Estimates from a network trained on simulations:

SnGaAsO6 [No. 163], (10-10) face, from the bulk band edges; ML-HSE06; IP: 9.25 eV